ML-GGA-PBEsol gives the (010) surface of SrNiAl4 (space group Cmcm) a workfunction of 3.87 eV.
ML-r²SCAN gives the (010) surface of Cu3Ta22S36 (space group Cm) a workfunction of 4.67 eV.
ML-r²SCAN gives a (112̄0)-oriented surface of rhombohedral Mn₂Nb₃Si₅B₃C₂ (space group No. 148) a workfunction of 4.52 eV.
ML-r²SCAN gives a (11̄2)-oriented surface of triclinic Zr₆CuO (space group No. 2) a workfunction of 3.67 eV.
ML-r²SCAN gives the (110) surface of MgAg4 (space group C2/m) a workfunction of 4.04 eV.
ML-r²SCAN predicts that a (100)-oriented surface of monoclinic Ba₂Au₂Ga (space group No. 12) has a workfunction of 2.34 eV.
ML-r²SCAN+rVV10 predicts that a (101̄1)-oriented surface of rhombohedral PdAu₂Sn₄ (space group No. 166) has a workfunction of 4.45 eV.
ML-r²SCAN+D4 predicts that a (112̄0)-oriented surface of trigonal SiTe₂ (space group No. 164) has a workfunction of 5.03 eV.